ML estimates for known or invented materials (not first-principles results):

a (123)-oriented orthorhombic Ga2 Te3 Tm1 surface in Immm was studied in ML-RPBE, where its ΔE_CO* (RPBE) equals -0.37 eV.